Estimated by a model fitted to DFT

ML-predicted HSE06 run on HfO2 (Pca21), nearest-neighbor H_{i}–Hf_{O} pair finished: association energy for Hf_{O}^× + H_{i}^• → (Hf_{O}–H_{i})^• (> 0 is attractive) = 1.17 eV
ML-HSE06 run on α-Al2O3 (R-3c), C on Al's site next to interstitial Mn finished: association energy for Fermi level in the middle of the gap (> 0 is attractive) = 2.41 eV